Estimated by a model fitted to DFT

Q: What does ML-HSE06 give for As substituting for O immediately neighbouring Cd occupying one Hf site in HfO2 (space group Pca21)?
A: The binding energy for As_O(0) + Cd_Hf(-2) → As_O–Cd_Hf(-2) is 0.56 eV.

Task: estimate the ML-predicted HSE06 result for a nearest-neighbor pair of Sb on the Si site and substitutional Cl on the C sublattice in 4H-SiC (space group P63mc) (remark: shallow levels aren't counted).
Answer: transition level for +2/+1 relative to the VBM 2.18 eV